These calculated values have been blurred a little, so none is exact

compound & space group & case & functional & remark & fixed-charge binding energy (q = +2) [eV] \\
\hline
HfO2 & Pca21 & C on O's site next to Mg on Hf's site & approximate HSE06 & the host may rearrange around C_O(+4) & 3 \\